According to ML-r2SCAN+rVV10, SrIn2Se4 [R-3m] has a formation enthalpy of -1.10 eV/atom. According to ML-r2SCAN, BaSrGe4P4 [P63/mcm] has a formation enthalpy of -0.51 eV/atom. At the ML-r2SCAN level, Zr2FeNi [P4/mmm] shows a formation enthalpy of -0.17 eV/atom. At the ML-r2SCAN level, Na4Mn2O [P4/nmm] shows a formation enthalpy of -0.55 eV/atom. At the ML-r2SCAN level, Ti4Mg3Co [P4/mmm] shows a formation enthalpy of -0.03 eV/atom. At the ML-r2SCAN level, PbZrO4 [Cmmm] shows a formation enthalpy of -2.33 eV/atom. According to ML-r2SCAN+rVV10, C6H5Cl3RbNO5Ge [P-1] has a formation enthalpy of -0.78 eV/atom. According to ML-r2SCAN, Sc3Fe2Co2Ni5As4Ir2 [Cm] has a formation enthalpy of -0.54 eV/atom.